Properties predicted by machine learning for possibly hypothetical materials

Compound  Theory  Remark  Young's modulus [GPa]
amorphous Al$_2$O$_3$-PbO-TiO$_2$ (29.7 mol% TiO$_2$ and 29 mol% Al$_2$O$_3$, balance PbO)  ML-r2SCAN+rVV10  a learned potential made the glass  68